Estimated by a model fitted to DFT

Task: estimate the ML-predicted r²SCAN+rVV10 result for Pd (111)/Sb2O3 (100) (valentinite type) (remark: this method failed a lab check: a work of adhesion's change between two substrates).
Answer: ideal work of separation (W_sep) 0.89 J/m2

Q: What does ML-predicted r²SCAN+rVV10 give for a film of rhombohedral CdCN2 (01-12) on rhombohedral Bi2Se3 (0001)?
A: The separation work is 0.38 J/m2.

Q: What does ML-predicted r²SCAN+rVV10 give for a film of tetragonal Bi2MgO6 (100) on tetragonal Zr3GeO8 (001)?
A: The separation work is 1.24 J/m2.

Task: estimate the ML-predicted r²SCAN+rVV10 result for R-3m As(0001) on R-3 YI3(0001) (remark: this method failed a lab check: work of separation).
Answer: separation work 0.22 J/m2

Task: estimate the ML-predicted r²SCAN+rVV10 result for a film of tetragonal CuAu (101) on tetragonal Cu2CdGeTe4 (110) (remark: this method failed a lab check: work of separation).
Answer: separation work 1.12 J/m2

Task: estimate the ML-predicted r²SCAN+rVV10 result for a film of cubic ZrN (100) on orthorhombic Pd3B (001).
Answer: separation work 2.61 J/m2

Task: estimate the ML-predicted r²SCAN+rVV10 result for a film of cubic Cu (100) on cubic Ti3InN (110).
Answer: separation work 3.43 J/m2

Q: What does ML-predicted r²SCAN+rVV10 give for P63/mmc Ti(0001) on Pnma Ru4Si3(001)?
A: The separation work is 5.2 J/m2.

Task: estimate the ML-predicted r²SCAN+rVV10 result for K (110)/Ta-terminated TaN (10−12) (tungsten carbide structure) (remark: this method has passed no lab check, and failed one on pairs that react).
Answer: ideal work of separation (W_sep) 1.16 J/m2

Task: estimate the ML-predicted r²SCAN+rVV10 result for F-43m NbFeSb(110) on P63mc GaN(11-20).
Answer: separation work 1.86 J/m2

Task: estimate the ML-predicted r²SCAN+rVV10 result for Pb(111) on PbWO4(101) (scheelite structure) (remark: this method failed a lab check: a work of adhesion's change between two substrates).
Answer: ideal work of separation (W_sep) 0.39 J/m2

Task: estimate the ML-predicted r²SCAN+rVV10 result for a film of hexagonal Hf5Si3 (0001) on hexagonal Ru7B3 (0001).
Answer: separation work 5.66 J/m2

Task: estimate the ML-predicted r²SCAN+rVV10 result for a film of rhombohedral PdCoO2 (01-12) on tetragonal CuAu (001).
Answer: separation work 2.37 J/m2

Task: estimate the ML-predicted r²SCAN+rVV10 result for a film of cubic YB6 (111) on orthorhombic Zr3AlN (001).
Answer: separation work 2.49 J/m2

Task: estimate the ML-predicted r²SCAN+rVV10 result for a film of tetragonal NbIr (100) on orthorhombic LaYO3 (100) (remark: this method failed a lab check: work of separation).
Answer: separation work 2.04 J/m2

Task: estimate the ML-predicted r²SCAN+rVV10 result for Aem2 Ta3S2(010) on Pnma Cr3C2(100).
Answer: separation work 2 J/m2